Estimates from a network trained on simulations for materials that may not exist (not first-principles results)

formula & space group & functional & result \\
\hline
Fe16As7PO40 & P-1 & ML-r²SCAN & effective mass (holes) 14.3 mₑ \\
interface between CaPb$_3$ and ZnS(001) & - & ML-r²SCAN & interface energy per unit area -0.69 J/m2 \\